Machine-learning estimates, not calculations

surrogate r²SCAN+rVV10 predicts that the monoclinic NbTe2(10-1)/trigonal La2O2Se(0001) interface (remark: this method failed a lab check: work of separation) has a work of separation W_sep of 0.35 J/m². surrogate r²SCAN+rVV10 gives the hexagonal YCu5(10-10)/aragonite-type NdBO3(100) interface (remark: this method failed a lab check: work of separation) a work of separation W_sep of 1.66 J/m². surrogate r²SCAN+rVV10 predicts that the cubic ZrRh3(100)/CrB-type NiB(110) interface has a work of separation W_sep of 4.03 J/m². surrogate r²SCAN+rVV10 predicts that the tetragonal KAlF4(001)/tetragonal Ba3SiO5(001) interface has a work of separation W_sep of 0.87 J/m². surrogate r²SCAN+rVV10 gives the cubic LuS(100)/hexagonal Nd(0001) interface a work of separation W_sep of 1.38 J/m². surrogate r²SCAN+rVV10 gives the fcc Cu(100)/tetragonal Ba2ZnN2(110) interface (remark: this method failed a lab check: work of separation) a work of separation W_sep of 1.33 J/m². surrogate r²SCAN+rVV10 gives the orthorhombic ZrPtGe(100)/tetragonal Co2B(101) interface a work of separation W_sep of 4.45 J/m². surrogate r²SCAN+rVV10 predicts that the cubic ZnSe(100)/trigonal CaCd2Sb2(0001) interface has a work of separation W_sep of 0.67 J/m². surrogate r²SCAN+rVV10 predicts that the tetragonal Pd4Se(110)/tetragonal YSi2(001) interface has a work of separation W_sep of 4.39 J/m². surrogate r²SCAN+rVV10 gives the orthorhombic BaGeO3(001)/orthorhombic SrZnO2(001) interface a work of separation W_sep of 1.4 J/m². surrogate r²SCAN+rVV10 predicts that Pm-3m CuAu3(100) on P-6m2 TaN(10-10) has a work of separation W_sep of 1.91 J/m². surrogate r²SCAN+rVV10 predicts that the CaCu5-type YCo5(11-21)/cubic KCl(110) interface (remark: this method failed a lab check: work of separation) has a work of separation W_sep of 0.67 J/m². surrogate r²SCAN+rVV10 gives R-3m B13C2(01-12) on P4/nmm SnO(001) (remark: this method failed a lab check: work of separation) a work of separation W_sep of 2.2 J/m². surrogate r²SCAN+rVV10 gives P6/mmm ThIr5(0001) on P-3m1 Sc2C(0001) a work of separation W_sep of 4.65 J/m². surrogate r²SCAN+rVV10 predicts that the orthorhombic PtSi(011)/cubic YbHg(111) interface has a work of separation W_sep of 2.33 J/m². surrogate r²SCAN+rVV10 predicts that the perovskite SrBiO3(10-1)/β-SiB3(010) interface has a work of separation W_sep of 3.14 J/m². surrogate r²SCAN+rVV10 gives the bcc Cr(100)/tetragonal MoO2(100) interface a work of separation W_sep of 2.41 J/m². surrogate r²SCAN+rVV10 gives Fe(110) on Na2O(110) (antifluorite structure) (remark: this method failed a lab check: a work of adhesion's change between two substrates) a work of separation W_sep of 1.43 J/m². surrogate r²SCAN+rVV10 predicts that Ca(111) bonded to MoSi2(001) (remark: this method has passed no lab check, and failed one on pairs that react) has a work of separation W_sep of 2.69 J/m². surrogate r²SCAN+rVV10 gives C2/c Ta6S(001) on P63/mmc LiNbO2(0001) (remark: this method failed a lab check: work of separation) a work of separation W_sep of 1.46 J/m². surrogate r²SCAN+rVV10 predicts that Pnnm CaBr2(010) on I4/mmm Ba2HfS4(001) has a work of separation W_sep of 0.36 J/m². surrogate r²SCAN+rVV10 predicts that F-43m ZnTe(100) on F-43m AlSb(110) has a work of separation W_sep of 0.73 J/m². surrogate r²SCAN+rVV10 gives the fcc Pb(100)/cubic TmMg(100) interface a work of separation W_sep of 2.03 J/m². surrogate r²SCAN+rVV10 gives the hexagonal Re(0001)/cubic SrPd2(100) interface a work of separation W_sep of 2.93 J/m².